{"compound": "trigonal AlTiV2N2", "space_group": "P3m1", "method": "ML-r²SCAN", "predicted bandgap energy [eV]": 0.00}
{"compound": "monoclinic Cu4La7SbO16", "space_group": "P2/m", "method": "ML-PBE0", "formation energy [eV atom⁻¹]": -2.60}
{"compound": "glassy GeO2-TiO2-Ta2O5 (molar ratio 64.2:28.9:7)", "method": "an ML model of a learned potential", "mass per unit volume [g cm⁻³]": 3.97}
{"compound": "CrB deposited on InAs(110)", "method": "ML-r²SCAN with HSE06 band edges", "remark": "this method failed a lab check", "electron Schottky barrier [eV]": -0.61}